Estimates, from a fitted model

Columns: ML-estimated band gap [electron volts]; ML-estimated thermal conductivity [W/(m K)]; ML-estimated shear modulus [GPa]; ML-estimated static relative permittivity
Al2F8Hf | 4.8 3.95 45 5.2
K4InAs3Se7 | 1.9 0.55 10 11.0
CuRb2S6Te | 1.8 0.74 11 9.6
Cs3I4SeTl3 | 2.6 0.289 5.9 9.7
K2ZnTi1.8Hf1.2Se8 | 1.0 0.76 15 18.1
Gd3NOSe2 | 2.4 2.11 40 17.7
Na0.3Li1.7Ti6O13 | 3.5 2.97 53 23.5
CuGa0.14Cr0.86O2 | 3.1 3.85 60 9.7
AsCsMgS4 | 2.7 1.11 10 7.7
As3Na6NbO | 1.4 1.25 17 11.2
Be5Sb2 | 0.8 20.3 63 17.7
RbSn0.5Ge0.5Br3 | 2.1 0.435 6.9 17.8
Cs2ZnS2 | 4.0 0.82 10 8.3
Li0.2Ag0.8GaSe2 | 1.9 0.77 18 9.7
Cd2BiSbO6 | 2.6 1.79 52 23.6
HgK2Se8Sn3 | 1.9 0.58 10 12.9
Lu0.2Er0.8VO4 (I41/amd) | 3.7 6.7 54 10.9
Cu4In8S14Sb10Te3 | 0.9 0.85 19 23.4
Ce0.94Nd0.06N (Fm-3m) | 0.9 7.9 73 42.5
TbGa0.15In2.85S6 | 1.4 1.01 29 20.9
LaLuTe3 | 0.70 0.94 24 20.1
Tl3TaSe4 | 1.8 0.339 7.1 17.3
Fe3S5ScTl | 0.76 1.77 25 19.8
Ba5Nb2O15P2 | 4.1 1.54 38 13.9
Cs2RbFeCl6 (Fm-3m) | 2.2 0.89 7.8 6.9
MnRbSbSe3 (P21/c) | 1.4 0.78 10 13.5
La4O4Se4Si | 2.1 1.72 37 18.2
O21Se6V2Zn4 | 3.0 1.48 23 12.7
F2Ga | 5.3 3.68 17 9.1
CsCo2O3 | 1.3 4.02 23 10.4
Cd6Hg2SSe7 | 1.1 1.20 16 12.4
GeCa2Te3 | 1.4 0.99 23 22.2